formula  method  remark  n-type SBH [eV]
trigonal Ti6O(0001) deposited on cubic C(110), coincidence cell 3  ML-r2SCAN+rVV10 with HSE06 band edges  this method failed a lab check  4.43
tetragonal Sn(110) deposited on cubic MgAl2O4(111), coincidence cell 2  ML-r2SCAN+rVV10 with HSE06 band edges  this method failed a lab check  3.41
monoclinic Ni3Sn4(20-1) deposited on tetragonal BaTe2(100)  ML-r2SCAN+rVV10 with HSE06 band edges  this method failed a lab check  0.92
monoclinic TaSe3(001) deposited on rhombohedral Bi2Se3(0001)  ML-r2SCAN+rVV10 with HSE06 band edges  this method failed a lab check  -0.28
hexagonal Co(10-10) deposited on cubic AlP(110)  ML-r2SCAN+rVV10 with HSE06 band edges  this method failed a lab check  0.65
L12 ScRh3(111) deposited on cubic C(100)  ML-r2SCAN+rVV10 with HSE06 band edges  this method failed a lab check  4.35
fcc Co(110) deposited on tetragonal CuGaSe2(101)  ML-r2SCAN+rVV10 with HSE06 band edges  this method failed a lab check  0.65
Pm-3m HfRu(111) on P4/nmm LaSF(001)  ML-r2SCAN+rVV10 with HSE06 band edges  this method failed a lab check  -0.17